Estimates for ideal, clean interfaces

| Compound | Functional | Remark | Result |
|---|---|---|---|
| Pm-3m LuMg(100) on Im-3m Ta(100) | estimated r²SCAN+rVV10 | - | ideal work of separation (W$_{sep}$) 2.93 J/m^2 |
| hexagonal Be(0001)/orthorhombic Ti$_{3}$B$_{4}$(001) interface | estimated r²SCAN+rVV10 | - | ideal work of separation (W$_{sep}$) 3.35 J/m^2 |
| trigonal TiTe$_{2}$(0001)/cubic BaMoO$_{3}$(111) interface | estimated r²SCAN+rVV10 | - | ideal work of separation (W$_{sep}$) 1.6 J/m^2 |
| fcc Rh(100)/cubic ZnGa$_{2}$O$_{4}$(100) interface | estimated r²SCAN+rVV10 | this method failed a lab check: work of separation | ideal work of separation (W$_{sep}$) 2.25 J/m^2 |
| hexagonal Ru(10$\bar{1}$0)/CrB-type TaB(010) interface | estimated r²SCAN+rVV10 | - | ideal work of separation (W$_{sep}$) 6.05 J/m^2 |
| interface between Ti(0001) and Y$_{2}$SiO$_{5}$($\bar{1}$11) | estimated r²SCAN+rVV10 | this method failed a lab check: a work of adhesion's change between two substrates | separation work 1.98 J/m^2 |
| AlB2-type YSi$_{2}$(11$\bar{2}$0)/cubic YbHg(110) interface | estimated r²SCAN+rVV10 | - | ideal work of separation (W$_{sep}$) 1.7 J/m^2 |
| B2 YAg(111)/monoclinic HgCdO$_{2}$(11$\bar{1}$) interface | estimated r²SCAN+rVV10 | this method failed a lab check: work of separation | ideal work of separation (W$_{sep}$) 3.22 J/m^2 |
| Fd-3m La2Zr2O7(110) on Pnma GdGaO3(100) | estimated r²SCAN+rVV10 | - | ideal work of separation (W$_{sep}$) 1.3 J/m^2 |
| cubic TiRu(111)/tetragonal TiAlN$_{2}$(001) [rock salt (100)] interface | estimated r²SCAN+rVV10 | - | ideal work of separation (W$_{sep}$) 3.3 J/m^2 |
| cubic Ta$_{3}$Al$_{2}$C(100)/orthorhombic HfSi$_{2}$(010) interface | estimated r²SCAN+rVV10 | - | ideal work of separation (W$_{sep}$) 4.02 J/m^2 |
| bcc Ta(100)/4H SiC(11$\bar{2}$0) interface | estimated r²SCAN+rVV10 | this method failed a lab check: work of separation | ideal work of separation (W$_{sep}$) 3.69 J/m^2 |
| RuAl(110) on SrO-ended SrTiO3(001) (cubic perovskite structure) | estimated r²SCAN+rVV10 | this method failed a lab check: a work of adhesion's change between two substrates | separation work 0.85 J/m^2 |
| Pm-3m LaPb3(111) on R-3m MgAl2Se4(0001) | estimated r²SCAN+rVV10 | this method failed a lab check: work of separation | ideal work of separation (W$_{sep}$) 0.35 J/m^2 |
| α-Ga(111)/orthorhombic PtGe$_{2}$(010) interface | estimated r²SCAN+rVV10 | - | ideal work of separation (W$_{sep}$) 1.88 J/m^2 |
| Ir(001) on Re-ended ReB2(0001) (rhenium diboride structure) | estimated r²SCAN+rVV10 | this method has passed no lab check, and failed one on pairs that react | separation work 6.18 J/m^2 |
| body-centered tetragonal In(110)/hexagonal CdS(11$\bar{2}$0) interface | estimated r²SCAN+rVV10 | this method failed a lab check: work of separation | ideal work of separation (W$_{sep}$) 0.52 J/m^2 |
| cubic LaTe(100)/cubic BAs(100) interface | estimated r²SCAN+rVV10 | this method failed a lab check: work of separation | ideal work of separation (W$_{sep}$) 1.67 J/m^2 |
| cubic VN(100)/cubic Pd$_{3}$Sn(100) interface | estimated r²SCAN+rVV10 | - | ideal work of separation (W$_{sep}$) 2.44 J/m^2 |
| tetragonal MoSi$_{2}$(110)/orthorhombic MoO$_{3}$(100) interface | estimated r²SCAN+rVV10 | this method failed a lab check: work of separation | ideal work of separation (W$_{sep}$) 1.54 J/m^2 |
| P63/mmc LaSeF(0001) on R-3m BaGeF6(11-20) | estimated r²SCAN+rVV10 | - | ideal work of separation (W$_{sep}$) 0.67 J/m^2 |
| cubic ZrN(100)/tetragonal TaTe$_{4}$(110) interface | estimated r²SCAN+rVV10 | - | ideal work of separation (W$_{sep}$) 0.93 J/m^2 |
| tetragonal W$_{5}$Si$_{3}$(110)/cubic LaCd(110) interface | estimated r²SCAN+rVV10 | - | ideal work of separation (W$_{sep}$) 2.74 J/m^2 |
| kagome CoSn(10$\bar{1}$0)/monoclinic Pd$_{7}$Se$_{2}$(001) interface | estimated r²SCAN+rVV10 | - | ideal work of separation (W$_{sep}$) 3.06 J/m^2 |